Within ML-DFT (r2SCAN), a dilute Zr solute in Rh [Fm-3m] is found to have a solution energy relative to the elemental solute of -2.34 eV.